Surrogate-model predictions

| formula | system | functional | binding energy (positive if they attract) (Cl_i(+1) + Cr_i(+3) → Cl_i–Cr_i(+4)) [eV] |
|---|---|---|---|
| anatase titania | interstitial Cr atom complexed with an interstitial Cl atom | ML-HSE06 | -0.03 |